Estimates, from a fitted model

Columns: ML-estimated fundamental gap [eV]; ML-estimated modulus of compression [GPa]; ML-estimated formation energy [eV/atom]; ML-estimated linear thermal expansion coefficient [10⁻⁶/K]
Cu1.81Ag0.19ZnSnSe4 (I-4) 1.0 59 -0.48 9.3
NaAl(SnSe3)2 2.1 23.3 -0.75 13.5
YbDySe3 (Cmcm, no. 63) 1.4 67 -2.02 12.7
BaV2SO8 1.9 53 -2.46 12.8
KYGeTe0.32S3.68 2.7 30.1 -1.43 16.7
Nd0.05La0.95Cu0.4Te2 0.57 54 -1.38 14.6
HoPdPb2I3Cl6 1.9 18.9 -1.24 22.8
GaFeO2.4S0.6 2.0 106 -1.73 6.9
Sr2LaOsO6 1.4 128 -2.71 9.2
SnSe0.87S0.1I0.0291Br0.0009 0.9 32.8 -0.44 17.2
CsNaHg2S3 2.5 23.7 -0.76 24.8
Mg2LaInSe5 2.1 49.7 -1.45 13.1
Na2NbCuN4 1.8 68 -0.44 18.8
BaSiHgS4 3.4 36.2 -1.22 13.1
Zr0.279Hf0.651Se2 1.0 35.8 -1.46 12.9
Sr6SeO5 4.1 76 -2.94 14.2